Surrogate-model predictions

| compound | space group | case | functional | result |
|---|---|---|---|---|
| Hf0.5Zr0.5O2 in hafnia's polar orthorhombic form, with Hf and Zr in alternate (001) planes | - | Ge on Hf's site next to Sc on Zr's site | estimated HSE06 | binding energy, neutral complex from neutral partners 0.31 eV |
| 3C-SiC | F-43m | Au on C's site next to S on C's site | ML-predicted HSE06 | binding energy (positive if they attract) (Au_C(0) + S_C(+2) → Au_C–S_C(+2)) 0.27 eV |
| alpha-Al2O3 | R-3c | nearest-neighbor pair of a Fe_Al substitution and a Fe_Al substitution | ML-HSE06 | energy gain upon Fe_Al(0) + Fe_Al(0) → Fe_Al–Fe_Al(0) 0.29 eV |
| monoclinic HfO2 | - | complex of B at a Hf site and P on the Hf site | ML-HSE06 | pair binding energy (B_Hf(-1) + P_Hf(-3) → B_Hf–P_Hf(-4)) 0.39 eV |
| silicon | - | first-neighbour pair formed by one Ag atom in place of a host Si atom and Ga occupying one Si site | ML-estimated HSE06 | binding energy with pair and constituents neutral 1.33 eV |
| wurtzite AlN | - | Mn on Al's site next to Ti on Al's site | surrogate HSE06 | fixed-charge binding energy (q = -2) -0.28 eV |
| tetragonal GeO2 | - | first-neighbour pair formed by W at a site normally held by Ge and one F atom in place of a host O atom | estimated HSE06 | charge-neutral pair binding energy 0.34 eV |
| wurtzite GaN | - | La on Ga's site next to Si on Ga's site | ML-predicted HSE06 | binding energy (positive if they attract) (between neutral defects) 0.21 eV |
| β-Ga2O3 | - | Ge on Ga's site next to P on O's site | ML-HSE06 | pair binding energy at total charge 0 0.81 eV |
| α-quartz SiO2 | - | Li substituting for Si directly beside substitutional Hf on the Si site | ML-HSE06 | stabilization energy of the pair in Hf_Si(0) + Li_Si(0) → Hf_Si–Li_Si(0) 1.72 eV |
| rutile SnO2 | - | nearest-neighbour configuration of interstitial Be and Al substituting for Sn | surrogate HSE06 | binding energy for all-neutral constituents 3.54 eV |
| hafnon, HfSiO4 | - | extra F atom between lattice sites and Y occupying one Hf site side by side | ML-predicted HSE06 | binding energy (positive if they attract) (Y_Hf(-1) + F_i(+1) → Y_Hf–F_i(0)) 0.84 eV |
| C | Fd-3m | first-neighbour pair formed by Al on the C sublattice and Ga substituting for C | estimated HSE06 | binding energy in the neutral charge state 2.89 eV |
| Si2N2O | Cmc21 | single C interstitial next to a single Sc atom replacing Si | estimated HSE06 | equilibrium binding energy at the conduction band's bottom -0.72 eV |
| β-Si3N4 | - | Li_Si-Na_Si complex | ML-estimated HSE06 | energy lowering upon pairing, Li_Si(0) + Na_Si(+1) → Li_Si–Na_Si(+1) 2.57 eV |
| wurtzite ZnO | P63mc | nearest-neighbor pair of Na at a Zn site and Na replacing a Zn atom | surrogate HSE06 | binding energy (positive if they attract) (Na_Zn(-1) + Na_Zn(-1) → Na_Zn–Na_Zn(-2)) -0.56 eV |
| zinc-blende GaAs | - | nearest-neighbour pair of Hf substituting for Ga and Si at a site normally held by As | surrogate HSE06 | neutral-state association energy 1.76 eV |
| h-BN | - | 1NN complex of Zr substituting for B with one Be atom in place of a host B atom | ML-estimated HSE06 | binding energy with pair and constituents neutral 4.33 eV |
| sphalerite (ZnS) | - | N at an interstitial site as a nearest neighbour of In on the Zn sublattice | surrogate HSE06 | binding energy of the neutral pair 2.57 eV |
| m-ZrO2 | - | complex of calcium in place of one zirconium atom and a chromium atom at an interstitial site | ML-estimated HSE06 | binding energy for Ca_Zr(0) + Cr_i(+3) → Ca_Zr–Cr_i(+3) 0.47 eV |